Output of a DFT surrogate for possibly hypothetical materials.

crystal & space group & system & functional & surface energy [J/m²] \\
\hline
AlBH$_4$ & P4$_2$/nmc & (111) face & ML-r2SCAN & 0.19 \\